Surrogate-model predictions

formula, space group, system, method, migration barrier [eV]
YAG (Y3Al5O12), Ia-3d, "diffusion of interstitial Cr, garnet, triply positive", ML-r²SCAN, 1.18
zirconia (ZrO2), P2_1/c, "diffusion of interstitial Re, monoclinic, doubly positive", ML-estimated r²SCAN, 3.1